Calculated results with some random noise added

With approximate HSE06, we obtain for the H interstitial adjacent to the H interstitial in A-lanthanum oxide an Eb for Fermi level at the host's own trapped hole's level (> 0 is attractive) of 0.47 eV. Calculations on the N interstitial adjacent to Hf-site Si in monoclinic hafnium oxide (P2_1/c) with approximate HSE06 (remark: N_i can rearrange into a lower defect) yield an Eb for (Si_Hf-N_i)^3+ formed from Si_Hf^0 + N_i^3+ (> 0 is attractive) of 2.53 eV. Calculations on Ge on Al's site next to Zn on Al's site in wurtzite AlN (P63mc) with approximate HSE06 yield an Eb for (Ge_Al-Zn_Al)^2- formed from Ge_Al^1- + Zn_Al^1- (> 0 is attractive) of -0.32 eV. Calculations on a Zr vacancy adjacent to an O vacancy in baddeleyite (zirconia) with approximate HSE06 (remark: the host may rearrange around v_O–v_Zr(0); the host may rearrange around v_Zr(-2); v_Zr can rearrange into a lower defect) yield an Eb for (V_O-V_Zr)^0 formed from V_O^2+ + V_Zr^2- (> 0 is attractive) of 2.57 eV. Calculations on Hf-site Ta adjacent to Hf-site Sc in HZO (Pc) (ordered alloy phase) with approximate HSE06 (remark: some electrons of Sc_Hf–Ta_Hf(-5) may be the host's own; some electrons of Ta_Hf(-4) may be the host's own) yield an Eb for (Sc_Hf-Ta_Hf)^5- formed from Sc_Hf^1- + Ta_Hf^4- (> 0 is attractive) of -0.26 eV. With approximate HSE06, we obtain for diffusion of interstitial Mg in 4H-silicon carbide (q = +2) a ΔEm for migration in the (0 0 1) plane of 2.39 eV. Calculations on Ga-site In adjacent to O-site C in β-gallium oxide (C2/m) with approximate HSE06 yield a (0/1−) acceptor level above the valence band of 3.85 eV. Calculations on Si-site Mg adjacent to Si-site Hf in beta-silicon nitride with approximate HSE06 yield a (0/1−) acceptor level above the valence band of 0.5 eV. Calculations on Ga-site Li adjacent to N-site C in wurtzite gallium nitride (P6_3mc) with approximate HSE06 (remark: C_N–Li_Ga can rearrange into a lower defect) yield a (1+/2−) transition level below the conduction band of 1.84 eV. With approximate HSE06, we obtain for a Ga substitutional adjacent to a Ga substitutional in germanium-I (remark: Ga_Ge–Ga_Ge(0) may not be converged) an Eb for neutral pair from neutral constituents (> 0 is attractive) of -0.06 eV. With approximate HSE06, we obtain for the N interstitial adjacent to the N interstitial in diamond cubic silicon an Eb for p-type limit, EF = Ev (> 0 is attractive) of 2.72 eV. Calculations on vacancy-assisted diffusion of substitutional In on Ta sites in WC-type tantalum nitride with approximate r2SCAN yield a ΔEm for migration in the (0 0 1) plane of 3.63 eV. Calculations on B migration by the interstitial mechanism in YF3 (Pnma) (orthorhombic, charge -1, unpaired electrons: 2) with approximate r2SCAN (remark: In HSE06 the form with 0 unpaired electrons is 0.13 eV lower, and its own barrier is 1.29 eV) yield a ΔEm for migration in the (1 0 0) plane of 1.44 eV. With approximate HSE06, we obtain for the H interstitial adjacent to an O vacancy in corundum (alumina) an Eb for (V_O-H_i)^3+ formed from V_O^2+ + H_i^1+ (> 0 is attractive) of -0.33 eV. With approximate HSE06, we obtain for Hf migration by the interstitial mechanism in BN (F-43m) (zinc-blende, charge +4) an Em (3D) of 4.25 eV. With approximate HSE06, we obtain for Al on Si's site next to F on O's site in α-quartz SiO2 (P3221) an Eb for EF = Ev + Eg/2 (> 0 is attractive) of 2.18 eV.